Surrogate-model predictions

[ML-predicted r2SCAN+rVV10] orthorhombic antiperovskite Sr3SiO(010) grown on SiO2(110) (I-42d): work per unit area to separate the interface into two free surfaces = 2.8 J/m2
[ML-predicted r2SCAN+rVV10] cubic CoSi(110) grown on tetragonal Hf5Te4(100): work per unit area to separate the interface into two free surfaces = 1.5 J/m2
[ML-predicted r2SCAN+rVV10] orthorhombic OsAs2(010) grown on cubic CaF2(110): work per unit area to separate the interface into two free surfaces = 0.4 J/m2
[ML-predicted r2SCAN+rVV10] monoclinic TaAs2(10-1) grown on hexagonal Cd(0001): work per unit area to separate the interface into two free surfaces = 0.9 J/m2